# A fitted model's guesses for known or invented materials

Crystal & Symmetry & Case & Theory & Remark & Result \\
\hline
SrSc2Cu9 & R-3m & (0001) surface & ML-r2SCAN & - & E_ads(H) from r2SCAN -0.59 eV \\
BaGa₂As₂O & P6₃mc & - & ML-r2SCANh & - & ε_∞ 7.89 \\
Na₃GaF₆ & Pna2₁ & - & ML-r2SCAN & - & ε_∞ 1.93 \\
ZrO₂ with a Bi₃W overlayer & - & - & ML-r2SCAN & a learned potential made the glass; this method failed a lab check & metal gate effective work function 4.34 eV \\
RbTaO3 & P4mm & (001) surface & ML-r2SCAN & - & VBM depth below vacuum 3.91 eV \\
Co₃BiO₆ & R-3 & - & ML-r2SCAN+rVV10 & - & estimated E_g 0.78 eV \\
YBi7Ti6O24 & P1 & - & ML-r2SCAN & without LO-TO splitting & highest-frequency Γ mode without LO–TO splitting 839 cm-1 \\
Ba3Pd2 & P63/mmc & (0001) surface & ML-r2SCAN & - & E_vac − E_F 2.19 eV \\
YBi2ScO6 & R3 & - & ML-r2SCAN & - & ε_∞ 5.17 \\
1L-phosphorene in contact with NbSe₂ & - & - & ML-r2SCAN+rVV10 & - & unrelaxed interfacial cleavage energy 0.31 J m-2 \\
CsRb₃K₂I₆ & C2/m & - & ML-r2SCAN+rVV10 & - & hole effective mass 2.96 mₑ \\
PdAs₄ & P-1 & (010) surface & ML-r2SCAN & - & E_surf 0.50 J m-2 \\
Nb₄₈TiSn₁₅ & P1 & - & ML-r2SCAN & - & bulk modulus 165 GPa \\
Fe₃CoNi₄ & P4/mmm & - & ML-PBEsol & - & intrinsic resistivity at 300 K 2.61 μΩ-cm \\
HfSiO₄ with a crystalline BiTaC₂ overlayer, with 7 O/nm² at the interface & - & - & ML-r2SCAN & a learned potential made the glass; this method failed a lab check & metal gate effective work function 4.42 eV \\
Ir3Hf7 & I-4m2 & Ir and Hf on each other's sites, charge: 0 & ML-r2SCAN & - & formation energy of a close antisite pair 2.35 eV \\
CuPS & I-4 & (110) surface & ML-r2SCAN+rVV10 & - & VBM depth below vacuum 5.31 eV \\
amorphous Si85Mo15 oxynitride with 15% N & - & - & ML-r2SCAN & a learned potential made the glass & low-frequency dielectric constant 5.49 \\
SrGeS₂ & Pmc2₁ & - & ML-r2SCAN & without LO-TO splitting & highest-frequency Γ mode without LO–TO splitting 362 cm-1 \\
SO₂ & Fdd2 & S-site F (F_S) & ML-r2SCAN+rVV10 with HSE06 band edges & further charges may be stable & transition level ε(+1/0) measured from the VBM 1.51 eV \\
Fm-3m Au(100) on Fm-3m SrS(100) & - & - & ML-r2SCAN+rVV10 with HSE06 band edges & this method failed a lab check & n-type barrier height 1.43 eV \\
LiF(100)/MgO(100) interface & - & - & ML-r2SCAN+rVV10 & this method failed a lab check & work of interfacial separation 0.70 J m-2 \\
GeF₄ & P6₃/m & - & ML-r2SCAN+U+rVV10 & - & formation enthalpy -2.52 eV per atom \\
Ag₂Cr₂O₇ & P-1 & (010) surface, from the bulk band edges & ML-HSE06 & - & VBM depth below vacuum 7.89 eV \\